# A fitted model's guesses

Crystal & Symmetry & Method & RI at 589 nm (polarization ⊥ c) \\
\hline
SrCa₂BiAs (strontium calcium bismuth arsenide) & No. 99 & ML-r2SCAN+rVV10 shifted to the HSE06 gap & 3.4 \\
CaReS₄ (calcium rhenium sulfide) & No. 166 & ML-r2SCAN shifted to the HSE06 gap & 2.9 \\
MgGeN2 & I-42d & ML-r2SCAN shifted to the HSE06 gap & 2.2 \\
K₃Ag(TeO₄)₂ & No. 164 & ML-r2SCAN shifted to the HSE06 gap & 1.8 \\
intermetallic Zr₂Pd₂InBi & No. 122 & ML-r2SCAN shifted to the HSE06 gap with spin–orbit coupling & 4.9 \\
CsMg₄P₃ (cesium magnesium phosphide) & No. 166 & ML-r2SCAN shifted to the HSE06 gap & 2.8 \\
Mg₃Ga₃NbSi₂O₁₄ & No. 150 & ML-r2SCAN shifted to the HSE06 gap & 1.8 \\
NaTlSc₂S₄ (sodium thallium scandium sulfide) & No. 187 & ML-r2SCAN shifted to the HSE06 gap & 2.7 \\
RbCuMnSe₂ (rubidium copper manganese selenide) & No. 119 & ML-r2SCAN shifted to the HSE06 gap & 2.6 \\
YCl3 & P63/m & ML-r2SCAN shifted to the HSE06 gap & 1.9 \\
FrNbF₆ (francium niobium fluoride) & No. 148 & ML-r2SCAN shifted to the HSE06 gap with spin–orbit coupling & 1.5 \\
RaSr₂P₂ (radium strontium phosphide) & No. 164 & ML-r2SCAN+rVV10 shifted to the HSE06 gap & 2.9 \\
Tl₂WF₆ (thallium tungsten fluoride) & No. 164 & ML-r2SCAN shifted to the HSE06 gap & 1.8 \\
ZnRe₂O₈ (zinc rhenium oxide) & No. 164 & ML-r2SCAN+rVV10 shifted to the HSE06 gap & 2.0 \\
Y₃MgAlTe₇ (yttrium magnesium aluminum telluride) & No. 86 & ML-r2SCAN shifted to the HSE06 gap with spin–orbit coupling & 3.5 \\
Sr₂Zr₇O₁₆ (strontium zirconium oxide) & No. 148 & ML-r2SCAN shifted to the HSE06 gap & 2.1 \\
Pa₂O₄Se & No. 166 & ML-r2SCAN shifted to the HSE06 gap with spin–orbit coupling & 3.6 \\
SrZn₂Ta₂O₈ (strontium zinc tantalum oxide) & No. 147 & ML-r2SCAN shifted to the HSE06 gap & 1.8 \\
CuSbOS & No. 129 & ML-r2SCAN shifted to the HSE06 gap & 4.1 \\
ordered K₂PuTa₁.₅Nb₁.₅O₁₂ & No. 146 & ML-r2SCAN shifted to the HSE06 gap & 2.3 \\
AgScSiSe4 & I-4 & ML-r2SCAN+rVV10 shifted to the HSE06 gap & 2.7 \\
Li₃Ca₈Ga₄AgS₁₆ & No. 121 & ML-r2SCAN shifted to the HSE06 gap & 2.3 \\
Ca₃P₂Se₈ & No. 164 & ML-r2SCAN+rVV10 shifted to the HSE06 gap & 2.7 \\
Tl₂CuCdF₆ (thallium copper cadmium fluoride) & No. 139 & ML-r2SCAN shifted to the HSE06 gap & 1.8 \\
SrIn₂As₂ (strontium indium arsenide) & No. 194 & ML-r2SCAN+rVV10 shifted to the HSE06 gap & 3.9 \\
Nb₃Sb₂Te₅ & No. 136 & ML-r2SCAN shifted to the HSE06 gap & 5.2 \\
AgAu₃Se₂ (silver gold selenide) & No. 166 & ML-r2SCAN+rVV10 shifted to the HSE06 gap & 3.4 \\
KCaCl₂Br & No. 123 & ML-r2SCAN+rVV10 shifted to the HSE06 gap & 1.7 \\
ordered CsLiTe₀.₅S₀.₅ & No. 99 & ML-r2SCAN+rVV10 shifted to the HSE06 gap & 2.2 \\
Eu₇H₁₂F₂ & No. 174 & ML-r2SCAN shifted to the HSE06 gap & 2.7 \\
BaPrPuO₆ (barium praseodymium plutonium oxide) & No. 149 & ML-r2SCAN+U shifted to the HSE06 gap & 2.2 \\
NaCaI₂Br & No. 123 & ML-r2SCAN+rVV10 shifted to the HSE06 gap & 1.9 \\